- Cmcm CaAg(010) on Pbam PbZrO3(001): ML-r2SCAN+rVV10 (remark: this method failed a lab check) work of separation (WoS) 1.67 J m-2
- rhombohedral MgTiO3(0001) on rhombohedral Bi2Se3(0001), lattice match 2: ML-r2SCAN+rVV10 (remark: this method failed a lab check) work of separation (WoS) 0.36 J m-2
- fcc Ni(111) on orthorhombic Ba2ZnAs2(010): ML-r2SCAN+rVV10 (remark: this method failed a lab check) work of separation (WoS) 1.45 J m-2
- cubic K2SiF6(110) on cubic AlAs(110): ML-r2SCAN+rVV10 (remark: this method failed a lab check) work of separation (WoS) 0.41 J m-2
- cubic LaRu2(110) on cubic Cu3VS4(110): ML-r2SCAN+rVV10 (remark: this method failed a lab check) work of separation (WoS) 2.28 J m-2
- rock-salt NiO(100) on cubic NaBr(110): ML-r2SCAN+rVV10 (remark: this method failed a lab check) work of separation (WoS) 0.45 J m-2
- cubic RbAu(100) on trigonal SiO2(01-11): ML-r2SCAN+rVV10 (remark: this method failed a lab check) work of separation (WoS) 1.35 J m-2
- cubic MgAl2O4(100) on high-temperature BaGeO3(001): ML-r2SCAN+rVV10 (remark: this method failed a lab check) work of separation (WoS) 1.58 J m-2
- Pnma Ca2Ge(100) on Fd-3m Si(111): ML-r2SCAN+rVV10 (remark: this method failed a lab check) work of separation (WoS) 1.91 J m-2
- P63/mmc Co(0001) on Pm-3m BaSnO3(100): ML-r2SCAN+rVV10 (remark: this method failed a lab check) work of separation (WoS) 1.95 J m-2
- trigonal Co2AlSi2(0001) on defect chalcopyrite ZnAl2Se4(100): ML-r2SCAN+rVV10 (remark: this method failed a lab check) work of separation (WoS) 0.57 J m-2
- Fm-3m Pt(111) on Fm-3m TiC(100), fit 2: ML-r2SCAN+rVV10 (remark: this method failed a lab check) work of separation (WoS) 3.41 J m-2
- cubic GeTe(100) on orthorhombic Rb2P3(111): ML-r2SCAN+rVV10 (remark: this method failed a lab check) work of separation (WoS) 0.42 J m-2
- cubic HfO2(110) on monoclinic Cu2SiS3(010): ML-r2SCAN+rVV10 (remark: this method failed a lab check) work of separation (WoS) 1.76 J m-2
- I4/mcm W5Si3(110) on Pnma HfSi(001): ML-r2SCAN+rVV10 (remark: this method failed a lab check) work of separation (WoS) 3.78 J m-2
- R-3c LaAlO3(01-12) on Pm-3n Mo3Ga(110): ML-r2SCAN+rVV10 (remark: this method failed a lab check) work of separation (WoS) 2.57 J m-2
- Fm-3m Co2FeGa(110) on Fd-3m Ge(110): ML-r2SCAN+rVV10 (remark: this method failed a lab check) work of separation (WoS) 2.90 J m-2
- L12 NbRh3(111) on trigonal ZrS2(0001): ML-r2SCAN+rVV10 (remark: this method failed a lab check) work of separation (WoS) 1.88 J m-2
- tetragonal BaO2(110) on tetragonal ZnSnAs2(100): ML-r2SCAN+rVV10 (remark: this method failed a lab check) work of separation (WoS) 0.56 J m-2
- P63/mcm Mn5Ge3(0001) on Pm-3n Nb3Te(110): ML-r2SCAN+rVV10 (remark: this method failed a lab check) work of separation (WoS) 3.90 J m-2
- orthorhombic Pd2B(110) on orthorhombic SiSe2(100): ML-r2SCAN+rVV10 (remark: this method failed a lab check) work of separation (WoS) 0.61 J m-2
- tetragonal CuGaSe2(110) on cubic SiC2N4(110): ML-r2SCAN+rVV10 (remark: this method failed a lab check) work of separation (WoS) 0.34 J m-2
- F-43m BeTe(110) on I4/mcm TlInTe2(100): ML-r2SCAN+rVV10 (remark: this method failed a lab check) work of separation (WoS) 0.21 J m-2
- body-centered cubic Na(100) on α-Ti2Se(010): ML-r2SCAN+rVV10 (remark: this method failed a lab check) work of separation (WoS) 0.92 J m-2